Machine-learning estimates, not calculations

We ran ML-predicted HSE06 on As on Te's site next to Sn on Cd's site in zinc-blende CdTe and found that its binding energy (positive if they attract) (As_Te(-1) + Sn_Cd(+2) → As_Te–Sn_Cd(+1)) is 1 eV.
We ran ML-predicted HSE06 on the N_O-Na_i complex in bixbyite In2O3 (space group Ia-3) and found that its pair binding energy (N_O(+3) + Na_i(+1) → N_O–Na_i(+4)) is -1 eV.
We ran ML-estimated HSE06 on substitutional Se on the O sublattice paired with interstitial C in hexagonal La2O3 (remark: shallow levels aren't counted) and found that its +4/+2 level relative to the VBM is 2.88 eV.
When Zn occupying one Al site as a nearest neighbour of an extra O atom between lattice sites in alpha-Al2O3 (space group R-3c) is calculated with ML-estimated HSE06 (remark: shallow levels aren't counted), the transition level above valence band (0/-1) is 1.93 eV.